Task: estimate the ML-HSE result for melt-quenched amorphous GeScON (26.2 at.% Ge, 11.2 at.% Sc, 49.5 at.% O and 13.1 at.% N) (remark: a learned potential made the glass).
Answer: predicted E_g (with band tails) 3.90 eV

Task: estimate the ML-r2SCAN+rVV10 result for a rhombohedral O8 Os2 Sr1(0001) slab [No. 160].
Answer: surface energy per unit area 0.22 J m-2

Q: What does ML-HSE give for an orthorhombic Al1 C1 N1 Si1(113) slab [No. 25] (from the bulk band edges)?
A: The ionization potential (IP) is 5.60 eV.

Q: What does ML-r2SCAN+rVV10 give for polar orthorhombic hafnia-structured HfO2(210) covered by Pd(001) (remark: this method failed a lab check)?
A: The work of separation is 1.52 J m-2.

Q: What does an ML model of a dielectric-dependent hybrid + spin-orbit coupling give for Ba0.5Pb0.5TiO3/Sr0.5Pb0.5Zr0.25Sn0.75O3 grown on LaAl0.75Sc0.25O3(001) (remark: this method failed a lab check)?
A: The E_v(Ba0.5Pb0.5TiO3) - E_v(Sr0.5Pb0.5Zr0.25Sn0.75O3) is 0.36 eV.

Task: estimate the ML-r²SCAN result for triclinic C16H14N2O2S [No. 2].
Answer: static dielectric constant 4.14

Q: What does ML-r²SCAN give for crystalline TaBaN2/amorphous Al2O3 (remark: a learned potential made the glass; this method failed a lab check)?
A: The effective work function of the metal on the dielectric is 3.38 eV.

Task: estimate the ML-r2SCAN+rVV10 result for CaO(110) covered by Na(110) (remark: this method failed a lab check).
Answer: work of separation 0.93 J m-2